Estimates, from a fitted model

# ML-estimated bulk modulus [GPa]
Al<sub>0.8</sub>Co<sub>6.32</sub>W<sub>0.8272</sub>Mo<sub>0.0528</sub> | 210
Nb<sub>8</sub>Ga<sub>2</sub>Ti<sub>3</sub>Se<sub>20</sub> | 90
GaTa<sub>3</sub>B<sub>4</sub> | 260
GdTlSe<sub>2</sub> | 41
Al<sub>0.8</sub>Co<sub>5.72</sub>Cu<sub>0.6</sub>W<sub>0.88</sub> | 210
SmIn₇Pt₂ [I4/mmm, tetragonal] | 80
Ti<sub>2</sub>LaCo | 72
Sr<sub>3</sub>NiSnO<sub>6</sub> | 130
In<sub>4</sub>GeC<sub>4</sub> | 100
LaSr<sub>2</sub>TaO<sub>6</sub> | 130
Nd<sub>2</sub>Hf<sub>2</sub>Ta<sub>2</sub>SnO<sub>13</sub> | 150
Fe<sub>2</sub>O(SeO<sub>4</sub>)<sub>2</sub> | 52
Mg(CoGe)<sub>2</sub> | 120
Cs2Cd2O7 | 40
KBaF3 | 40
CaBr2O6 | 30
Sc<sub>0.47</sub>Zr<sub>0.3</sub>F<sub>3.53</sub> | 38
LaCo8N5 [Pmmn] | 200
NaNb<sub>3</sub>Te<sub>4</sub>S<sub>16</sub> | 25
K<sub>2</sub>V<sub>3</sub>Sb<sub>3</sub> | 34
OsH | 300
PBiSeO [#129] | 37
Te<sub>2</sub>O | 28
Cu<sub>3</sub>HoO<sub>12</sub>Tc<sub>4</sub> | 190
Cs<sub>2</sub>GaCoF<sub>7</sub> [#74] | 43
CeC | 90
Mn<sub>2</sub>CoO<sub>6</sub> | 140
Mn3.15Sn0.85 | 71
Cs<sub>2</sub>SnH<sub>10</sub>O<sub>8</sub> | 23
TiCuO3 [Pna21] | 110
Mn<sub>2</sub>Cd<sub>1.2</sub>Tl<sub>0.8</sub>O<sub>7</sub> [#227] | 180
InGaSe<sub>3</sub> [#9] | 37